Crystal & Method & Remark & Work of separation [J/m²] \\
\hline
Im-3m Na(110) on P4/nmm BaHCl(001) & ML-r²SCAN+rVV10 & this method failed a lab check & 0.22 \\
hexagonal PrBr3(10-10) on hexagonal BeO(11-20) & ML-r²SCAN+rVV10 & this method failed a lab check & 0.18 \\
hexagonal AgCoO2(10-10) on hexagonal ZrB2(11-20) & ML-r²SCAN+rVV10 & this method failed a lab check & 2.75 \\
cubic LuMg(100) on orthorhombic InBr(010) & ML-r²SCAN+rVV10 & this method failed a lab check & 1.68 \\